Estimated by a model fitted to DFT

Compound; Symmetry; Case; Functional; Remark; Result
4H-SiC; -; Zn on the C sublattice with one Sb atom in place of a host C atom as its nearest neighbour; estimated HSE06; shallow levels aren't counted; E_C − ε(0/-1) 1.51 eV
monoclinic HfO2; -; interstitial Cu adjacent to a single Cr interstitial; ML-predicted HSE06; shallow levels aren't counted; CBM-referenced depth of ε(+2/+1) 2.29 eV
wurtzite GaN; P63mc; complex of La substituting for Ga and a N_i interstitial; ML-predicted HSE06; shallow levels aren't counted; E_C − ε(+2/+1) 2.64 eV